Predictions of a model fitted to DFT for known or invented materials (not simulated directly):

ML-r²SCAN+rVV10 run on potassium(110)/carbon(0001) (graphite structure) interface (remark: this method failed a lab check) finished: work of separation = 0.51 J/m²
ML-HSE06 run on SnMgAg2Te4 in #121 finished: estimated band gap = 0.84 eV
ML-r2SCAN run on CaAl2O7Bi2 in #155 finished: energy of formation = -2.44 eV/atom
ML-r2SCAN run on SiGe(110)/TaNi2 interface finished: interface energy = 0.44 J/m²
ML-HSE06 run on ZnLa2BaO5 in #140, ytterbium atom occupying a lanthanum lattice site (Yb_La) (remark: further charges may be stable) finished: transition level above valence band (0/-1) = 3.07 eV
ML-r2SCAN run on CaRu on amorphous HfO2 (remark: a learned potential made the glass; this method failed a lab check) finished: effective work function = 3.30 eV
ML-r2SCAN run on TaZr3C4 (321) in #221 finished: work function = 3.12 eV
ML-r2SCAN run on AlAgV2 in #139 finished: bulk modulus = 124 GPa